Values estimated by a neural network for known or invented materials (not calculations)

| crystal | space group | system | method | γ_surf [J m⁻²] |
|---|---|---|---|---|
| Mn₅As₄ | I4/m, #87 | (210) facet | ML-DFT (r2SCAN) | 0.74 |
| Y4GaSi3 | Pmm2 | (110) surface | ML-DFT (r2SCAN) | 1.24 |
| K₂Sr₃I₈ | C2/m, #12 | (101̄) facet | ML-r2SCAN+rVV10 | 0.19 |
| SrPbCdO₂Cl₂ | Cm, #8 | (100) facet | ML-DFT (r2SCAN) | 0.36 |
| Ba₂Mg₂TiP₄ | P4₂/mcm, #132 | (111) facet | ML-r2SCAN+rVV10 | 0.79 |
| Ta₅P₃ | Pnma, #62 | (001) facet | ML-DFT (r2SCAN) | 2.00 |
| TaPd | P4/nmm, #129 | (111) facet | ML-DFT (r2SCAN) | 2.42 |
| CdSiO₃ | P2₁/c, #14 | (001) facet | ML-DFT (r2SCAN) | 0.93 |
| Pt4CuSb3 | P4/mmm | (221) surface | ML-r2SCAN+rVV10 | 0.84 |
| Zr3Fe12Ge6B | P21/m | (001) surface | ML-DFT (r2SCAN) | 1.79 |
| V₃Ga | P4/mmm, #123 | (110) facet | ML-DFT (r2SCAN) | 2.26 |
| Sr₇NdAl₄Ta₄Te₂₄ | P1, #1 | (011) facet | ML-r2SCAN+U | 0.26 |
| C10H14 | Pmn21 | (230) surface | ML-r2SCAN+rVV10 | 0.10 |
| BeZn₂As₆O₁₈ | R3̄m, #166 | (101̄2) facet | ML-r2SCAN+rVV10 | 1.15 |
| AuHfO₃ | Pmmm, #47 | (001) facet | ML-DFT (r2SCAN) | 0.79 |
| Ca₂Pt₂In₃Sn | Cm, #8 | (010) facet | ML-DFT (r2SCAN) | 1.00 |